In place of calculations or measurements, all entries below give a machine-learned model's estimate of what the named method would yield. Some random noise has been added.

Applied to the Mn interstitial with a single F atom replacing O as its nearest neighbour in rutile SnO2, ML-HSE06 gives the binding energy (energy released when two neutral defects form a neutral pair) as about -0.4 eV.
The ML-HSE06 pairing energy (isolated neutral defects minus neutral pair, positive if bound) for the Zn_Mo substitutional defect paired with As occupying one S site at nearest-neighbour distance in monolayer MoS2 is 0.8 eV.
Modelling Si (Fd-3m) containing the Br_Si substitutional defect and the Mo_Si substitutional defect as nearest neighbours with ML-HSE06, one finds that the pairing energy (isolated neutral defects minus neutral pair, positive if bound) is 1.9 eV.
Within the ML-r2SCAN approximation, the relaxed work of separation for the NiAl(110)/β-YF3-type YF3(010) stack with Zr at a dose of 1.1e15 cm^-2 between the layers (remark: not checked against measurements) takes the value 0.8 J/m².
Based on ML-r2SCAN+rVV10, the interfacial work of separation (both surfaces relaxed, impurity retained by the one that binds it more strongly) for B-ended TaB2(0001) (aluminium diboride structure) coated with Be(0001), with 12.1 atoms of S per square nanometre at the boundary (remark: this method has passed no lab check, and failed one on pairs that react) is estimated at 1.1 J/m².
This section concerns Nb(110) on polar orthorhombic hafnia-type HfO2(210) with an amount of Cl equivalent to 0.93 ML between them (remark: this method failed a lab check: a work of adhesion's change between two substrates), whose interfacial work of separation in ML-r2SCAN+rVV10 is 0.8 J/m2.
[ML-r2SCAN] The segregation energy per dopant atom for an interface between Sc2Pt (relaxed from COD 2106085) and Si(001) containing substitutional As (remark: an idealized interface) is -0.8 eV.
Note that the ML-r2SCAN+rVV10 relaxed film-substrate work of separation for Y2O3(110) (bixbyite structure) covered first with 1.0e15 atoms/cm² of Mg and then with Pd(001) (remark: this method failed a lab check: a work of adhesion's change between two substrates) is 2.19 J/m².
In ML-HSE06, the incremental interstitial binding energy associated with the Sb2V complex in Si with interstitial N attached (remark: all defects neutral) is about 2.63 eV.
For the binding energy (energy released when two neutral defects form a neutral pair) of the nearest-neighbour configuration of an interstitial Pt atom and a single Br atom replacing Ge in germanium, ML-HSE06 yields 2.0 eV.
The ML-r2SCAN functional places the segregation energy per atom (most stable interface position minus a position inside the semiconductor) for interstitial Fe placed at the Nb-on-Si(110) interface (remark: an idealized interface) at -2.6 eV.
Question: For the Pb(111)/NbB(010) (CrB structure) boundary decorated with an amount of C equivalent to 1.18 ML (remark: this method has passed no lab check, and failed one on pairs that react), what is the relaxed work of separation (cost per unit area of detaching the film, with the impurity on the more favourable face) in ML-r2SCAN+rVV10? Answer: 0.6 J/m².
Within the ML-r2SCAN approximation, the work of separation (relaxed separated slabs minus the joined interface, per unit area, with the impurity on its preferred side) for an overlayer of RuAl(110) on B-ended aluminium diboride-type ZrB2(0001) with F at a coverage of 3/4 ML at the buried interface (remark: not checked against measurements) takes the value about 0.02 J/m2.
Entry for interstitial Co adjacent to the C interstitial in Ge (Fd-3m): ML-HSE06 pair stabilization energy (energy saved by combining two neutral defects into a neutral complex) = about 1.92 eV.
